crystal  space group  system  method  result
Ba3TeO5Cl2  Cmcm  -  ML-r²SCAN  Fröhlich polaron coupling constant for holes 9.7
In2Sc5Ba  Immm  -  ML-r²SCAN  imaginary part of the interband dielectric function at 1.25 eV 25.8
FeMo3O7  Ama2  -  ML-r2SCAN+U  largest longitudinal open-circuit electric field per unit uniaxial stress 24 mV m/N
GaBeY3BS8  P63  300 K  ML-r²SCAN  isochoric heat capacity Cv 1.81 MJ/(m³ K)